Output of a DFT surrogate for real and hypothetical materials (not calculations).

With ML-r2SCAN+rVV10 with HSE06 band edges, we obtain for a TaB2(10-11) (P6/mmm) contact to Ta2O5(100) (C2/c) (remark: this method failed a lab check) a ΦBn of 0.59 eV.

With ML-DD-r2SCANH with spin-orbit coupling, we obtain for NaAgO (I4/mmm) an estimated Eg of 3.30 eV.